# Properties predicted by machine learning

According to ML-HSE06 with spin-orbit coupling where it matters, averaged at 300 K, Nb2 S10 Sn1 [P2_12_12] has a mean hole mass in HSE06 of 2.92 mₑ.
At the ML-r2SCAN level, Al5 Ba3 Cu5 Y4 [I422] shows a formation energy of -0.25 eV per atom.
According to ML-r²SCAN+rVV10 with HSE06 band edges, Au(111) on CeO2(111) (fluorite structure) has an electron barrier of 0.99 eV.
According to ML-r²SCAN with HSE06's shift, Si–Ca–O–N glass (34.6 at.% Si, 3.8 at.% Ca, 38.8 at.% O and 22.8 at.% N) (remark: a learned potential made the glass; this method failed a lab check) has an estimated Tauc gap of 5.35 eV.
At the ML-r2SCAN level, a dilute Sr solute in Zn [P6/mmm] shows a heat of solution from its element of 0.57 eV.
According to ML-RPBE, the (101) surface of Sc2Co4Ni2B [Fmm2] has an adsorption energy of H by RPBE of -0.73 eV.
At the ML-r²SCAN on a learned potential's paths level, migration of the magnesium vacancy in Ge2 Mg1 O5 [C2/c] (ion charge: 2, path: the easiest) shows a migration barrier of 2.80 eV.
According to ML-r2SCAN, Au2 Hf4 Pt1 Si1 [Amm2] has a formation energy of -0.73 eV per atom.